Approximate values from a learned model for known or invented materials.

## Y8Ga2Ru6Rh3 (space group P-3m1), (0001) face
ML-r2SCAN results
specific surface energy: 1.51 J/m^2

## Ca3Ir2Ge3 (space group Cmcm), (131) face
ML-r2SCAN results
specific surface energy: 0.96 J/m^2

## Rb4Mg6Hg5Ga5O30 (space group R-3m), (0001) face
ML-r2SCAN results
specific surface energy: 0.50 J/m^2

## C12H44Cl6N6O4 (space group P-1), (110) face
ML-r2SCAN+rVV10 results
specific surface energy: 0.19 J/m^2

## Ca5As3F (space group I4/mcm), (103) face
ML-r2SCAN+rVV10 results
specific surface energy: 0.91 J/m^2

## HfMn3Zn21Cu2 (space group P-3m1), (10-10) face
ML-r2SCAN results
specific surface energy: 1.15 J/m^2

## SrZnSb (space group P63mc), (10-12) surface
ML-r2SCAN results
specific surface energy: 0.62 J/m^2

## NaGaSiSe4 (space group I222), (110) face
ML-r2SCAN results
specific surface energy: 0.19 J/m^2

## PrIr3B (space group P4mm), (110) surface
ML-r2SCAN results
specific surface energy: 2.05 J/m^2

## KFeAl (space group C2/m), (010) face
ML-r2SCAN+rVV10 results
specific surface energy: 0.41 J/m^2

## Li3Ge (space group P63/mcm), (11-20) face
ML-r2SCAN results
specific surface energy: 0.65 J/m^2

## HfCoP (space group Pnma), (100) surface
ML-r2SCAN results
specific surface energy: 2.65 J/m^2